Neural-network predictions

Crystal & Symmetry & Case & Functional & Remark & Result \\
\hline
Cd3BeTe4 & P-43m & - & ML-DD-RSH-CAM with spin-orbit coupling & - & estimated bandgap 2.1 eV \\
TaC(100)/1L SnSe$_{2}$ contact & - & - & ML-r2SCAN+rVV10 with HSE06 band edges & this method failed a lab check & n-type barrier height 0.0 eV \\
Ca2Bi2Te5 & P-1 & (001) surface & ML-r2SCAN+rVV10 & - & specific surface energy 0.2 J/m2 \\
BaCu$_{2}$O$_{2}$(001)/rhombohedral GeTe(11-20) interface & - & - & ML-r2SCAN+rVV10 & this method failed a lab check & interfacial work of separation 0.9 J/m2 \\
amorphous As16Sb7Se37Te40 & - & - & ML-HSE06 & a learned potential made the glass & estimated electronic band gap ignoring tail states 1.5 eV \\
Y$_{6}$TeO$_{12}$ & R-3, No. 148 & yttrium vacancy (V$_\text{Y}$) diffusion, ion charge: 3, path: the easiest & ML-HSE06 on a learned potential's paths & - & migration energy ΔE$_{m}$ 2.8 eV \\
La$_{2}$BaSiO$_{3}$N$_{2}$ & I4cm, No. 108 & - & ML-r2SCAN & - & high-frequency dielectric constant ε$_{∞}$ (r2SCAN) 5.2 \\
GaTe & P63/mmc & interstitial Rh, in the growth that favours it most & ML-r2SCAN+rVV10 with HSE06 band edges & further charges may be stable & defect formation energy with E$_{F}$ halfway between the VBM and CBM 1.6 eV \\
AgCsS & P2$_{1}$3, No. 198 & - & ML-HSE06 & - & estimated bandgap 2.8 eV \\
GaP & P63mc & S on P's site & ML-HSE06 & further charges may be stable & E(+1/0) - E$_{VBM}$ 2.2 eV \\
AgCsTe2 & I-42d & N on Te's site & ML-r2SCAN+rVV10 with HSE06 band edges & further charges may be stable & E(0/-1) - E$_{VBM}$ 0.5 eV \\
non-crystalline Al$_{16.4}$Si$_{12.4}$Ta$_{7.7}$O$_{53.4}$N$_{10.2}$ & - & - & an ML model of a learned potential & - & density (d) 4.0 g/cm3 \\